Surrogate-model predictions

ML-predicted HSE06 gives the Sn(Al)-Zn(Al) associate in sapphire (Al2O3) a complex binding energy (neutral defects, energy released on pairing) of 5.56 eV.
estimated HSE06 gives Ba on Hf's site next to interstitial Ni in HfO2 (space group Pca21) a complex binding energy (Ba(Hf)′′ + Ni(i)^× -> (Ba(Hf)–Ni(i))′′, energy released on pairing) of 0.5 eV.
ML-predicted HSE06 gives the Nb(Ga)-Ti(Ga) associate in beta-Ga2O3 a complex binding energy (Fermi level at the host's own trapped hole's level, energy released on pairing) of -0.58 eV.